Estimated by a model fitted to DFT

Calculations on I4/mcm Nb5Si3(101) on P63/mmc Ti3Al(0001) with surrogate r²SCAN+rVV10 yield an interface separation energy of 4.2 J m-2.